Rough figures, taken from calculations and perturbed at random

We ran approximate hybrid DFT (HSE06) on an interstitial Cu atom neighboring Zr substituting for Si in low quartz (SiO2) and found that its Eb (Zr_Si[0] + Cu_i[+2] -> (Zr_Si-Cu_i)[+2], energy released on pairing) is -0.39 eV.
When Y substituting for Zr neighboring La substituting for Hf in ordered Hf0.5Zr0.5O2 (space group Pc) (long-range-ordered alloy) is calculated with approximate hybrid DFT (HSE06) (remark: the host may rearrange around La_Hf–Y_Zr(+2); the host may rearrange around La_Hf–Y_Zr(+1)), the trap depth Ec − Et (+1/+2) is 4.92 eV.
When an interstitial H atom neighboring a Si-on-Hf antisite defect in hafnon (HfSiO4) is calculated with approximate hybrid DFT (HSE06), the trap depth Ec − Et (+1/+2) is 7.01 eV.
We ran approximate DFT (r2SCAN) on Ag hopping between interstitial positions in cuprite Cu2O (1+ charge state) (remark: The lowest form's or the saddle's largest moves, in the smaller cell and then in HSE06, add up to over 0.8 Å, so HSE06's value is less sure) and found that its migration barrier for 3D diffusion is 0.4 eV.
We ran approximate DFT (r2SCAN) on vacancy-mediated Cu diffusion on the Ni sublattice in orthorhombic NiSi and found that its migration barrier along [0 1 0] is 2.13 eV.
When C on O's site in monoclinic ZrO2 (space group P21/c) is calculated with approximate hybrid DFT (HSE06) (remark: the host may rearrange around C_O(+4)), the trap level Et − Ev (+3/+4) is 2.24 eV.
When an interstitial N atom neighboring S substituting for C in 4H-SiC (space group P63mc) is calculated with approximate hybrid DFT (HSE06) (remark: N_i can rearrange into a lower defect), the Eb (S_C[+2] + N_i[−1] -> (S_C-N_i)[+1], energy released on pairing) is 1.15 eV.
When Li substituting for Ga neighboring Al substituting for Ga in hexagonal GaN is calculated with approximate hybrid DFT (HSE06), the Eb (neutral pair from neutral constituents, energy released on pairing) is -0.41 eV.